1. BiCa4Te3 (space group Pm): ML-DFT (r2SCAN) Poisson ratio (ν) 0.262
2. Ca2AlPO6 (space group C2/m): ML-r²SCAN+U shifted to the HSE06 gap theoretical maximum power conversion efficiency of a 0.5 μm thick solar cell from direct absorption 0.1 %
3. Ag (111) on top of Co2MnGe (100): ML-r²SCAN+rVV10 work function of Ag minus that of Co2MnGe 0.25 eV
4. Pt6Rh2Zn (space group C2/m): ML-DFT (r2SCAN) ħω_p (max) 4.45 eV
5. AlP (110) on top of BaS (100): ML-r²SCAN+rVV10 interfacial dipole 2.08 eV
6. rubidium guanidinate (CH4N3Rb) (space group Pnma): ML-r²SCAN+rVV10 energy distance from the lowest conduction band to the next 0.04 eV
7. FeGd3LuO10V2 (space group Cm): ML-r²SCAN+U V/N 12.2 Å^3/atom
8. Mn10Te5Se9S6 (space group Cmmm): ML-DFT (r2SCAN) stiffness matrix element C12 22 GPa
9. barium fluorobromide (BaBrF) (space group P4/nmm): ML-r²SCAN + SOC valence-band spin-splitting energy 0.00 meV
10. C10H10AuClN2S2 (space group C2/c): ML-r²SCAN+rVV10 shifted to the HSE06 gap E_onset (direct absorption, α = 10/μm) 3.54 eV
11. ordered Ba0.5Ca0.5TeO4 (space group R-3): ML-r²SCAN shifted to the HSE06 gap Abbe number 39.7
12. (1-10)-oriented CoCuLaMg5Mn4 surface (space group P1): ML-DFT (r2SCAN) direction-averaged surface stress (tensile positive) 0.46 N/m
13. O12Sc6W (space group R-3), H at an interstitial site (H_i), optimal growth conditions for forming the defect: ML-r²SCAN with HSE06 band edges (remark: further charges may be stable) E_form at the VBM (q = +1) -2.01 eV
14. Cs3Cu2I5 (space group Pnma): ML-r²SCAN + SOC r2SCAN+SOC band gap 2.89 eV
15. MoP2S7Se (space group Pnma): ML-r²SCAN+rVV10 valence-band separation Ev1 − Ev2 0.001 eV
16. HfRh4Si3 (space group P4/mmm): ML-DFT (r2SCAN) reflectivity (633 nm) 51.1 %
17. Ca4Ti3PdO12 (space group P-1), neutral O vacancy: ML-DFT (r2SCAN) change in net spin moment caused by a single vacancy -0.004 μ_B
18. BaW2O6 (space group Pnnm): ML-hybrid DFT (HSE06) V/N 14.2 Å^3/atom
19. F (space group Cmce): ML-r²SCAN+rVV10 shifted to the HSE06 gap optical birefringence at 589 nm 0.38
20. Y2InNiSi2 (space group P-4m2): ML-DFT (r2SCAN) stiffness matrix element C33 158 GPa
21. Ba2Ge7Rh3V2W8 (space group Immm): ML-DFT (r2SCAN) stiffness matrix element C33 198 GPa
22. O6SiSr4 (space group R-3c), absolute temperature 300 K: ML-DFT (r2SCAN) heat-capacity-weighted phonon–phonon linewidth in per cent of frequency 2.62
23. Bi2Si2O7 (space group P-1): ML-r²SCAN and HSE06 R (below Eg) 0.105
24. Ba6Co2N6O (space group R-3): ML-DFT (r2SCAN) E_coh per atom 4.38 eV per atom
25. C14H14MgN4S2 (space group P2_1/c): ML-r²SCAN+rVV10 F_vib including zero-point energy at 298 K 186 meV/atom
26. scandium monoselenide (ScSe) (space group Cmcm): ML-r²SCAN+rVV10 imaginary dielectric function ε2 (interband only) at 0.75 eV 25.0
27. AlFeO11Si4 (space group P1): ML-r²SCAN+U and HSE06 total integrated IR intensity 13989 km/mol
28. ordered Mn4Bi6Te2.5S12.5 (space group C2/m): ML-r²SCAN+rVV10 F_vib including zero-point energy at 600 K -180 meV/atom
29. GaNRuZr2 (space group R-3m): ML-DFT (r2SCAN) imaginary dielectric function ε2 (interband only) at 2 eV 22.1
30. BaPt2GeGa (space group P4/nmm): ML-DFT (r2SCAN) energy of the lowest plasmon mode 12.4 eV
31. Au6MnSn (space group I4/mmm): ML-DFT (r2SCAN) ħω_p (max) 6.46 eV
32. MnV4Zn (space group C2/m): ML-DFT (r2SCAN) E_coh per atom 3.89 eV per atom